{"formula": "CdBeSi₂P₄", "sg": "I4̄", "xc": "ML-r2SCANh", "remark": "without LO-TO splitting", "highest phonon wavenumber at q = 0 (without LO–TO splitting) [cm⁻¹]": 547}